KNaGa2O4 (space group Pnma) by ML-DFT-r2SCAN -> hole mass 7 m0
perovskite holmium cobaltite by ML-r²SCAN+U -> hole mass 6 m0
Ba5B4O10F2 (space group C2/c) by ML-DFT-r2SCAN -> hole mass 10 m0
FrGdS2 (space group P21) by ML-r²SCAN+rVV10 -> hole mass 1.4 m0
CaCuAs2O7 (space group P21/c) by ML-r²SCAN+U -> hole mass 15 m0
CsYGeI6 (space group P21) by ML-r²SCAN+rVV10 -> hole mass 3.2 m0
Cs2Re3Se6 (space group C2/c) by ML-r²SCAN+rVV10 -> hole mass 1.7 m0
RbB4CN3 (space group Pmma) by ML-DFT-r2SCAN -> hole mass 0.7 m0
AgBiAs2O7 (space group P21/c) by ML-DFT-r2SCAN -> hole mass 12 m0
In(BH4)3 (space group Fm-3c) by ML-DFT-r2SCAN -> hole mass 1.5 m0
La3S4Cl (space group Pnma) by ML-r²SCAN+rVV10 -> hole mass 1.0 m0
Ba2PbThO6 (space group R-3) by ML-DFT-r2SCAN -> hole mass 1.6 m0
Rb3MnTeO4 (space group C2/c) by ML-DFT-r2SCAN -> hole mass 14 m0
C7H5BrN2S (space group P-1) by ML-r²SCAN+rVV10 -> hole mass 6 m0
Mg3Fe4Sb6O24 (space group P-1) by ML-r²SCAN+U -> hole mass 6 m0
ZnTlGaSe2Te2 (space group C2) by ML-DFT-r2SCAN -> hole mass 0.5 m0